Estimates only: a machine-learned model predicted what each named method would give, and no value below is a calculation or measurement. Some random noise has been added.

We report the estimated HSE06 binding energy (positive if they attract) (between neutral defects) for the Ta_i-Ag_i complex in diamond cubic Si (Fd-3m, No. 227) as 0.49 eV.
As for interstitial Li next to interstitial Ru in zinc-blende SiGe (F-43m, an ordered alloy), the pairing energy (neutral pair from neutral constituents, positive means attraction) with estimated HSE06 comes out at 0.9 eV.
In the case of a complex of a substitutional Ca impurity at the Ge site and a substitutional Ca impurity at the Ge site in zinc-blende GeSi (ordered mixed crystal), the complex binding energy (positive means attraction) for neutral pair from neutral constituents from estimated HSE06 is 1.8 eV.
Within the estimated HSE06 approximation, the stepwise interstitial binding energy for the defect in diamond cubic Si (Fd-3m) made by adding the Ru_i defect to a dopant-vacancy complex of composition Sn4V (remark: all defects neutral) takes the value 1.7 eV.
For the total binding energy (energy released on assembling the neutral cluster from isolated neutral defects) of the vacancy-dopant cluster S3V in diamond cubic silicon, estimated HSE06 yields 7.93 eV.
[estimated HSE06] The binding energy for neutral defects (isolated defects minus complex) for Cd on Ge's site next to Ta on Si's site in zinc-blende SiGe (F-43m, an ordered alloy) is 1.6 eV.
If you need the complex binding energy for neutral pair from neutral constituents (positive if bound) for a complex of Ge-site W and Mn in an interstitial position in zinc-blende SiGe (an ordered alloy), estimated HSE06 gives 1.84 eV.
The binding energy (positive if they attract) (between neutral defects) obtained with estimated HSE06 for substitutional Zr adjacent to Nb in an interstitial position (Zr_Ge–Nbᵢ) in diamond-cubic germanium is 1.9 eV.
Result for an interstitial Cu atom added to the vacancy-centred Se3V cluster in diamond cubic silicon (remark: all defects neutral), estimated HSE06 level, interstitial trapping energy: 2.3 eV.
Estimated HSE06 | a complex of a chlorine interstitial defect and a sodium interstitial defect in diamond-cubic Ge | pairing energy (neutral pair from neutral constituents, positive = bound) | about 1.2 eV
For the complex formed by interstitial gold and silicon-site boron (Au_i–B_Si) in zinc-blende SiGe (#216, atomically ordered alloy), we find the estimated HSE06 E_bind (energy released on pairing) for neutral defects to be 1.0 eV.
Density functional theory with estimated HSE06 puts the binding energy of the added interstitial for an extra Ta atom between lattice sites bound to the dopant-decorated vacancy P2V in diamond-cubic Ge (Fd-3m, no. 227) (remark: all defects neutral) at 3.72 eV.
For the W-B pair (W_Si–B_i) in diamond cubic Si, the pair binding energy (positive if bound) for neutral pair from neutral constituents expected from estimated HSE06 is 4.4 eV.
Result for a single MgIn2V defect in Si-I (remark: all defects neutral), estimated HSE06 level, total cluster binding energy: about 5.59 eV.
Within the estimated HSE06 approximation, the Eb for neutral pair from neutral constituents (positive = bound) for the Nb–Ta complex (Nbᵢ–Ta_Si) in zinc-blende SiGe (F4̄3m, alloy with ordered site occupancy) takes the value about 1.7 eV.
Our estimated HSE06 estimate of the interstitial trapping energy (energy before capture minus energy after, neutral charge states throughout) for Si-I containing interstitial C attached to the vacancy-dopant cluster Ga3V is 4.54 eV.
Estimated HSE06 binding energy E<sub>b</sub> (isolated defects minus complex) for neutral pair from neutral constituents for the Ni<sub>Si</sub>-N<sub>i</sub> complex in diamond cubic Si (Fd-3m, cubic): about 1.13 eV.
For interstitial platinum neighboring substitutional sulfur (Pt<sub>i</sub>–S<sub>Si</sub>) in diamond cubic Si, the binding energy (positive if they attract) (between neutral defects) at the estimated HSE06 level of theory is 1.24 eV.
